Estimates for ideal, clean interfaces

With estimated r²SCAN+rVV10, we obtain for the titanium disilicide (010) (Cmcm)/tetragonal Nb3Si(100) interface a work of separation of 3.97 J/m².
With estimated r²SCAN+rVV10, we obtain for the cubic ZrMo2(100)/cubic lead(100) interface a work of separation of 2.62 J/m².
Calculations on C2/m AlWO4(20-1) on Ima2 Sr2In2O5(100) with estimated r²SCAN+rVV10 yield a work of separation of 1.51 J/m².
Calculations on the tetragonal copper dialuminide (211)/cubic Ti3AlN(110) interface with estimated r²SCAN+rVV10 yield a work of separation of 3.7 J/m².
With estimated r²SCAN+rVV10, we obtain for the tetragonal dititanium nitride (110)/hexagonal titanium diboride (0001) interface a work of separation of 6.19 J/m².
With estimated r²SCAN+rVV10, we obtain for P63/mmc Ti2GaN(0001) on Pm-3m MgAu(111) a work of separation of 3.37 J/m².
Calculations on the orthorhombic lanthanum scandate (100)/tetragonal AlInP2(112) [zincblende (110)] interface with estimated r²SCAN+rVV10 yield a work of separation of 1.66 J/m².
Calculations on the tetragonal protactinium(110)/tetragonal Zr3Te(101) interface with estimated r²SCAN+rVV10 yield a work of separation of 2.91 J/m².